compound & space group & case & theory & result \\
\hline
Co5Si3 & I4/mcm & (321) surface & ML-r²SCAN & work function φ 4.8 eV \\
Hf8Sc3Ta4GaC16 & Pm & - & ML-HSE & estimated VBM–CBM gap 0.0 eV \\